ML estimates

Calculations on 51.3Y2O3·19.7Ta2O5·29.1SiO2 glass with ML-r2SCAN with HSE06's shift (remark: a learned potential made the glass; this method failed a lab check) yield a predicted Tauc gap of 5.23 eV.
Calculations on 68.1SiO2·16.8CaO·10.5ZrO2·4.7B2O3 glass with ML-r2SCAN with HSE06's shift (remark: a learned potential made the glass; this method failed a lab check) yield a predicted Tauc gap of 6.04 eV.